Predictions of a model fitted to DFT for materials that may not exist.

Crystal & Symmetry & System & Theory & Remark & Result \\
\hline
amorphous Si$_{0.52}$Ba$_{0.3}$Ti$_{0.18}$O$_{1.7}$ & - & - & ML-r2SCAN with HSE06's shift & a learned potential made the glass; this method failed a lab check & estimated optical gap E$_{opt}$ from Tauc extrapolation 4.56 eV \\
YB$_6$(111) with a Cd(0001) overlayer & - & - & ML-r2SCAN+rVV10 & this method failed a lab check & interfacial work of separation 0.89 J/m^2 \\
AuIn$_2$(111) contact to WS$_2$ monolayer & - & - & ML-r2SCAN+rVV10 & - & rigid work of separation 0.40 J/m^2 \\
Ag2GeSi & C2/c & - & ML-r2SCAN & - & plasma frequency 5.00 eV \\
amorphous Hf$_{0.62}$Ta$_{0.21}$La$_{0.11}$Si$_{0.06}$O$_{2.05}$ & - & - & ML-r2SCAN+rVV10 & a learned potential made the glass & mass per unit volume 8.35 g/cc \\
LaZn on 3C-SiC(110) & - & - & ML-r2SCAN with HSE06 band edges & this method failed a lab check & electron barrier height 0.69 eV \\
amorphous Hf65In35 oxide & - & - & ML-r2SCAN+rVV10 & a learned potential made the glass & Young modulus 133 GPa \\
film of TiPdGe on 3C-SiC(001) & - & - & ML-r2SCAN with HSE06 band edges & this method failed a lab check & electron barrier height 0.33 eV \\
SnS$_2$ (stannic sulfide) & P$\bar{3}$m1, trigonal & (01$\bar{1}$4) surface, from the bulk band edges & ML-HSE06 & - & ionization potential 7.18 eV \\
Hf3Zr2 & I4/m & - & ML-r2SCAN & - & formation enthalpy 0.07 eV per atom \\
F$_5$HLi$_6$ & C2/m, monoclinic & - & ML-r2SCAN & - & estimated bandgap 6.26 eV \\
AsCr$_{14}$Ni$_2$P$_7$Te$_{48}$ & P$\bar{3}$, trigonal & - & ML-r2SCAN+rVV10 & - & plasma frequency 0.79 eV \\